Machine-learning estimates for known or invented materials (not simulated directly).

ML-r2SCAN+rVV10 gives NaTiS$_{4}$ (space group P2$_{1}$/c, no. 14) a predicted band gap of 1.00 eV.
ML-r²SCAN predicts that a Ni$_{3}$W/a-ZrO$_{2}$ stack, interfacial oxygen 4.5 nm⁻² (remark: a learned potential made the glass) has a rigid work of separation of 3.00 J m-2.